Surrogate-model predictions for possibly hypothetical materials.

We ran ML-r²SCAN on amorphous Sn12Ge18Sb14Te56 (remark: a learned potential made the glass) and found that its εs is 41.8. When the Ni2Si/BAs(001) metal-semiconductor junction is calculated with ML-r²SCAN, the γ_int is 1.42 J m-2. When amorphous Fe50Mn22Nb7B21 is calculated with ML-r²SCAN (remark: a learned potential made the glass; the modulus is about 15% above a fully relaxed glass's), the Young's modulus of elasticity is 164 GPa. When Hf10MgScN10 [Cm] is calculated with ML-r²SCAN, the electron-phonon resistivity at 300 K is 41.8 uOhm cm.